ordered Sr0.5Ca0.5Fe2O4 (space group P-31m), (0001)-oriented surface, from the bulk band edges by ML-r2SCAN+U → VBM depth below vacuum 4.4 eV
Na2LiTaNb2O6 (space group P3m1), (11-20)-oriented surface, from the bulk band edges by ML-DFT-HSE06 → VBM depth below vacuum 3.4 eV
K3Sr2F7 (space group C2), (100) surface, from the bulk band edges by ML-DFT-HSE06 → VBM depth below vacuum 7.8 eV
CsLaSb5PtS10 (space group P1), (010)-oriented surface, from the bulk band edges by ML-DFT-HSE06 → VBM depth below vacuum 5.3 eV